Output of a DFT surrogate for known or invented materials (not calculations).

We ran ML-r2SCAN+U on MgAs5O10 (P1, triclinic) and found that its bulk over shear modulus is 1.6.
We ran ML-DFT (r2SCAN) on La3Pb2O8F (C2/c, monoclinic) and found that its elastic constant (C11) is 178 GPa.
We ran ML-DFT (r2SCAN) on CoGaCr4S8 (F-43m, cubic) (T = 300 K) and found that its tunnelling percent of conductivity is 1.
When S11H10N2O4 (P-1) is calculated with ML-r2SCAN with spin–orbit coupling, the conduction spin splitting is 0 meV.
We ran ML-DFT (r2SCAN) on Ti2Mo2Rh (I4/mmm) and found that its elastic constant (C11) is 372 GPa.
When Sr2MnZrO6 (P-42m, tetragonal) is calculated with ML-r2SCAN+U, the elastic constant (C44) is 101 GPa.
When Sc3NiGe4 (Pmmm, orthorhombic) is calculated with ML-DFT (r2SCAN), the wavelength (dip in reflectance) is 481 nm.
We ran ML-r2SCAN shifted to the HSE06 gap on CsAl(SO4)2 (P-3) and found that its refractive index at long wavelengths is 1.56.